Rough figures, taken from calculations and perturbed at random

| compound | space group | case | method | remark | result |
|---|---|---|---|---|---|
| zinc-blende BAs | - | B vacancy and the V_As defect on neighbouring sites | approximate HSE06 | v_As–v_B(-1) can rearrange into a lower defect; v_As–v_B can rearrange into a lower defect; v_As(0) can rearrange into a lower defect | binding energy of the pair in charge state -1 2.75 eV |
| wurtzite GaN | - | B_Ga-Li_Ga complex | approximate HSE06 | - | stabilization energy of the pair in B_Ga(0) + Li_Ga(-2) → B_Ga–Li_Ga(-2) 0.48 eV |
| monoclinic HfO2 | - | N-on-O substitution as a nearest neighbour of Si occupying one Hf site | approximate HSE06 | - | association energy for N_O(-1) + Si_Hf(0) → N_O–Si_Hf(-1) 0.34 eV |
| cubic diamond (C) | - | Al_C-O_C complex | approximate HSE06 | - | binding energy (positive if they attract) (Al_C(0) + O_C(+1) → Al_C–O_C(+1)) 4.56 eV |
| low quartz (SiO2) | - | Ga at a site normally held by Si and a single Ge atom replacing Si side by side | approximate HSE06 | - | fixed-charge binding energy for Ga_Si(0) + Ge_Si(0) → Ga_Si–Ge_Si(0) -0.05 eV |
| zircon-type HfSiO4 | - | 1NN complex of P substituting for Si with the Si monovacancy | approximate HSE06 | P_Si–v_Si(-5) has rearranged away from the named sites; P_Si–v_Si(-5) may not be converged; P_Si–v_Si can rearrange into a lower defect; v_Si(-4) may not be converged; v_Si can rearrange into a lower defect | binding energy of the complex formed via P_Si(-1) + v_Si(-4) → P_Si–v_Si(-5) -0.87 eV |
| c-Si | - | Se_Si substitutional defect immediately neighbouring the S_Si substitutional defect | approximate HSE06 | - | binding energy with pair and constituents neutral 2.31 eV |
| wurtzite AlN | - | nearest-neighbour pair of a vacancy left by a missing N atom and the O_N substitutional defect | approximate HSE06 | - | binding energy in the neutral charge state 1.72 eV |
| HfZrO4 | Pc | N on O's site next to Ti on Hf's site, an ordered alloy | approximate HSE06 | - | binding energy of the pair in charge state -2 -0.16 eV |
| 4H-SiC | - | As-for-Si substitution next to a vanadium-for-Si substitution | approximate HSE06 | - | association energy for As_Si⁺ + vanadium_Si⁻ -> (As_Si–vanadium_Si)⁰ (energy cost of separating the pair) 0.36 eV |
| wurtzite ZnO | - | Cu on Zn's site next to Ga on Zn's site | approximate HSE06 | - | binding energy with the Fermi level at the valence band's top -0.06 eV |
| β-Si3N4 | - | Ti occupying one Si site as a nearest neighbour of C on the N sublattice | approximate HSE06 | - | binding energy of the +1 complex -0.59 eV |
| rhombohedral LaAlO3 | R-3c | first-neighbour pair formed by a vacancy left by a missing O atom and the Si_Al substitutional defect | approximate HSE06 | - | pair binding energy at total charge +1 0.12 eV |
| ZB InP | - | Si on the In sublattice with the Sn_In substitutional defect as its nearest neighbour | approximate HSE06 | - | binding energy (positive if they attract) (Fermi level at mid-gap) -0.38 eV |
| rutile GeO2 | P42/mnm | Al on the Ge sublattice adjacent to the F_O substitutional defect | approximate HSE06 | - | binding energy for all-neutral constituents 4.39 eV |
| ZnTe | F-43m | nearest-neighbor pair of a V_Zn vacancy and the zinc vacancy | approximate HSE06 | v_Zn–v_Zn can rearrange into a lower defect | pair binding energy for a Fermi level at the conduction band's bottom -1.14 eV |
| SiGe, ordered as zinc blende (the real alloy is random) | - | single F interstitial and a single B atom replacing Si on neighbouring sites | approximate HSE06 | B_Si–F_i can rearrange into a lower defect; B_Si(-1) can rearrange into a lower defect; F_i can rearrange into a lower defect | binding energy (positive if they attract) (Fermi level at the conduction band's bottom) -0.62 eV |
| beta-Ga2O3 | C2/m | single Fe atom replacing Ga and substitutional Al on the Ga site side by side | approximate HSE06 | - | binding energy (positive if they attract) (Al_Ga(0) + Fe_Ga(-1) → Al_Ga–Fe_Ga(-1)) 0.42 eV |
| CuAu-I ordered InGaAs2 | - | Si on In's site next to Zn on Ga's site, an ordered alloy | approximate HSE06 | - | binding energy (positive if they attract) (Fermi level at mid-gap) 0.76 eV |
| monoclinic ZrO2 | - | Zr vacancy beside Ti on the Zr site | approximate HSE06 | the host may rearrange around Ti_Zr–v_Zr(0); Ti_Zr–v_Zr can rearrange into a lower defect; the host may rearrange around v_Zr(0); v_Zr can rearrange into a lower defect | pair binding energy at total charge 0 1.01 eV |
| tetragonal SrTiO3 | - | La on Sr's site next to a vacancy of O | approximate HSE06 | sensitive to the host's soft mode; the perfect host can distort, which the reference lacks | binding energy (positive if they attract) (between neutral defects) 0.11 eV |
| zinc-blende GaAs | F-43m | nearest-neighbor pair of a Ga atom occupying an As site and substitutional As on the Ga sublattice | approximate HSE06 | - | reaction energy gain for As_Ga(+1) + Ga_As(-1) → As_Ga–Ga_As(0) 2.22 eV |
| hexagonal La2O3 | - | first-neighbour pair formed by Ge at a site normally held by La and the Y_La substitutional defect | approximate HSE06 | the host may rearrange around Ge_La–Y_La(-3) | binding energy (positive if they attract) (Ge_La(-3) + Y_La(0) → Ge_La–Y_La(-3)) 0.3 eV |
| bixbyite In2O3 | - | Ti_In-O_i pair | approximate HSE06 | - | pair binding energy for a Fermi level at the conduction band's bottom 1.57 eV |